Surrogate-model predictions for known or invented materials (not calculations):

When Ba3Ca3FeO8 in P-6m2 is calculated with ML-r²SCAN+U, the highest phonon frequency ω_max is 633 cm-1.
When LaTeF in No. 166 is calculated with ML-r2SCAN, the highest phonon frequency ω_max is 334 cm-1.
We ran ML-r2SCAN on Na2CsSiGeSe4 in No. 3 and found that its highest phonon frequency ω_max is 461 cm-1.
We ran ML-r²SCAN+U on cubic Mn3B7O13Br boracite and found that its highest phonon frequency ω_max is 1300 cm-1.
We ran ML-r2SCAN on WBi2Mg7HfO14 in No. 2 and found that its highest phonon frequency ω_max is 747 cm-1.
We ran ML-r2SCAN on FeInTeO6 in No. 163 and found that its highest phonon frequency ω_max is 724 cm-1.
We ran ML-r2SCAN on Nb6Co16Si7 in P-3m1 and found that its highest phonon frequency ω_max is 464 cm-1.
We ran ML-r²SCAN+rVV10 on NaGa5S8 in Cmc21 and found that its highest phonon frequency ω_max is 438 cm-1.
We ran ML-r2SCAN on Zn2Na5S4Br in No. 107 and found that its highest phonon frequency ω_max is 352 cm-1.
We ran ML-r²SCAN+rVV10 on HoSnON in Pca21 and found that its highest phonon frequency ω_max is 693 cm-1.
When K2MnCl6 in Fm-3m is calculated with ML-r²SCAN+U+rVV10, the highest phonon frequency ω_max is 378 cm-1.
We ran ML-r2SCAN on Cu2HgSiSnS3 in No. 8 and found that its highest phonon frequency ω_max is 506 cm-1.